The numbers that follow are not calculations or measurements: all are machine-learned estimates of what the specified method would give. Some random noise has been added.

Entry for Tl(0001) on scheelite-type LiYF4(112) with 12.8 atoms/nm² of S between them (remark: not checked against measurements): estimated r2SCAN work of separation after relaxation = 0.1 J/m².
The short answer is that the estimated HSE06 defect-pair binding energy for the H_O substitutional defect as a nearest neighbour of one H atom in an interstitial position in La2O3 (P-3m1) (remark: all defects neutral) is about 2.55 eV.
The estimated r2SCAN data give the energy of segregation (dopant at the optimal interface site minus dopant in the semiconductor) for an extra F atom between lattice sites at the interface that Ge(001) forms with Nb (remark: an idealized interface) as about -1.27 eV.
In estimated HSE06, the binding energy (energy released when two neutral defects form a neutral pair) associated with Si with Co substituting for Si sitting right next to Zr occupying one Si site is 1.78 eV.
If estimated HSE06 is used for the nearest-neighbour pair of Ru at a site normally held by Si and substitutional Al on the Ge site in SiGe, ordered as zinc blende (the real alloy is random), the resulting defect binding energy (pair and separate parts all uncharged, positive means bound) is about 0.20 eV.
We report the estimated r2SCAN solute segregation energy (energy with the dopant at its preferred interface site less that with it in the semiconductor) for In occupying one Si site at the Si(111) face beneath a layer of W (bcc) (remark: an idealized interface) as -1.0 eV.
Property: binding energy; system: the As-on-Mo substitution with an extra Na atom on the monolayer as its nearest neighbour in monolayer MoSe2 (remark: all defects neutral); estimated HSE06 value: 2.1 eV.
Within the estimated HSE06 approximation, the pairwise binding energy for substitutional Mg on the Ge site in the first coordination shell of a single Co interstitial in SiGe, ordered as zinc blende (the real alloy is random) (remark: all defects neutral) takes the value 2.28 eV.
System: the Na_Ge substitutional defect adjacent to a single Fe atom replacing Si in SiGe (F-43m); functional: estimated HSE06; pairing energy (isolated neutral defects minus neutral pair, positive if bound): about 1.92 eV.
The entry for one Cr atom in place of a host Si atom immediately neighbouring Pt at an interstitial site in SiGe, ordered as zinc blende (the real alloy is random) (remark: all defects neutral) records the estimated HSE06 binding energy as 1.3 eV.
Applied to the Ga_Si substitutional defect at the interface that Si(110) forms with HfN (remark: an idealized interface), estimated r2SCAN gives the segregation energy per atom (most stable interface position minus a position inside the semiconductor) as -0.5 eV.
Evaluating the work of separation (relaxed, with the impurity staying on whichever surface gives the lower energy) for the Cr(110)/Sn-ended 211 MAX-type Zr2SnC(0001) stack with 3/4 ML of O between the layers (remark: not checked against measurements) with estimated r2SCAN gives about 0.6 J/m².
Note on one H atom in an interstitial position placed at the amorphous In0.9P0.1O1.6-on-Si(001) interface (remark: an idealized interface; a learned potential made the glass): best-site segregation energy (interface minus semiconductor interior) with estimated r2SCAN is -1.7 eV.
What does estimated r2SCAN give for the interfacial segregation energy of an extra Pt atom between lattice sites at the CuAl2/Si(001) interface (remark: an idealized interface)? -2.87 eV.
We consider substitutional Nb on the La site as a nearest neighbour of Nb occupying one La site in La2O3 (remark: all defects neutral), for which the estimated HSE06 binding energy is -0.1 eV.
Evaluating the relaxed separation work for Be(0001) on Nb-ended NbB2(0001) (aluminium diboride structure) with Si at an areal density of 3.4 nm^-2 between them (remark: this method has passed no lab check, and failed one on pairs that react) with estimated r2SCAN+rVV10 gives 3.2 J/m².
With estimated r2SCAN, the work of separation after relaxation for Ti(0001) on Sr-ended orthorhombic perovskite-type SrHfO3(010) with F at an areal density of 6.5 nm^-2 trapped beneath the film (remark: not checked against measurements) is 1.28 J/m2.
